Estimated by a model fitted to DFT

According to ML-estimated r2SCAN+rVV10, cubic TiRu(100) deposited on 6H SiC(10-10) (remark: this method failed a lab check: work of separation) has an ideal work of separation of 5.2 J/m².
According to ML-estimated r2SCAN+rVV10, P4132 Nb3Al2C(100) on R-3 Mo3Te4(10-11) has an ideal work of separation of 2.4 J/m².
According to ML-estimated r2SCAN+rVV10, tetragonal AgGaS2(101) deposited on cubic BaSnO3(100) has an ideal work of separation of 1.1 J/m².
At the ML-estimated r2SCAN+rVV10 level, fcc Rh(110) deposited on rhombohedral Ti2O3(01-12) shows an ideal work of separation of 3.2 J/m².
At the ML-estimated r2SCAN+rVV10 level, AlB2-type YSi2(10-11) deposited on trigonal Si3N4(10-10) (remark: this method failed a lab check: work of separation) shows an ideal work of separation of 1.9 J/m².
At the ML-estimated r2SCAN+rVV10 level, hexagonal Ti5Si3(10-10) deposited on orthorhombic Ru2Si(010) shows an ideal work of separation of 5.2 J/m².
According to ML-estimated r2SCAN+rVV10, CuPd(110) bonded to polar orthorhombic hafnia-type HfO2(110) (remark: this method failed a lab check: a work of adhesion's change between two substrates) has an ideal work of separation of 1.6 J/m².
At the ML-estimated r2SCAN+rVV10 level, cubic RuAl(100) deposited on orthorhombic Pd3Te2(110) shows an ideal work of separation of 3.5 J/m².
At the ML-estimated r2SCAN+rVV10 level, P4/mbm Nb3Si2(110) on Cmcm ScGe(010) shows an ideal work of separation of 2.7 J/m².
At the ML-estimated r2SCAN+rVV10 level, fcc Al(100) deposited on trigonal SrZn2P2(0001) (remark: this method failed a lab check: work of separation) shows an ideal work of separation of 1 J/m².
At the ML-estimated r2SCAN+rVV10 level, 4H SiC(11-20) on P2/c InNbO4(010) shows an ideal work of separation of 3.3 J/m².
At the ML-estimated r2SCAN+rVV10 level, cubic CsAu(110) deposited on half-Heusler LiZnN(110) shows an ideal work of separation of 0.8 J/m².